Estimated by a model fitted to DFT

Within ML-r2SCAN+rVV10, P4/nmm AgLaOS (001) with a Pnma NiSi (011) overlayer (remark: this method failed a lab check: work of separation) is found to have a work of interfacial separation of 2.01 J m⁻².
Within ML-r2SCAN+rVV10, Pa-3 MgTe2 (110) with a Pbcn W2C (010) overlayer (remark: this method failed a lab check: work of separation) is found to have a work of interfacial separation of 2.3 J m⁻².